Estimates, from a fitted model

For each compound: ML-estimated bulk modulus K [GPa]; ML-estimated highest phonon frequency [cm⁻¹]; ML-estimated formation enthalpy [eV/at.]; ML-estimated Debye temperature Θ_D [K]
Cr₁.₄₉Fe₀.₅₁As is 118, 299, -0.24, 353
monoclinic trimagnesium diarsenate (Mg₃(AsO₄)₂) [P2₁/c, monoclinic] is 81, 958, -2.38, 507
ORe₂ is 340, 446, -0.51, 408
NaO₂₆Pd₃Se₈Y is 28.1, 914, -1.10, 259
YbAs0.1B0.9O3 is 145, 1217, -3.25, 479
Ti2SnSi0.05C0.95 is 153, 622, -0.77, 493
Lu₅Pd₂ is 69, 165, -0.62, 168
Os0.97Pt0.03Br4 is 12.5, 291, -0.32, 117
K24Pd136 is 122, 259, -0.03, 282
Lu₄S₃Te₁₄V₆ is 44.5, 327, -0.91, 183
La1.95Sr0.05CuO4 is 136, 562, -2.96, 408
Tb5Os2O12 is 165, 773, -2.99, 405
OTm is 152, 348, -3.13, 352
CoP₃Sm₂ is 97, 347, -1.27, 357
BiReS is 65, 370, -0.21, 161
Al₂BaO₇Sm₂ is 157, 730, -3.63, 528
Ba₀.₀₀₄₅Hf₀.₀₅₆Mg₀.₀₅₁₅Ga₀.₈₈₈N is 185, 746, -0.77, 573
Cr7Sn3 is 110, 272, 0.02, 347
AsLuRh is 134, 238, -1.15, 239
ClORh is 41.0, 602, -0.87, 261
cubic CoCrFeZn [Im-3m, cubic] is 161, 280, -0.04, 408
As₂Hf₃O₁₉RuTi₃ is 144, 930, -2.77, 433
chromium diselenide (CrSe₂) is 42.8, 280, -0.63, 252
Al₀.₉Fe₀.₁NaO₆Si₂ is 135, 1091, -3.07, 735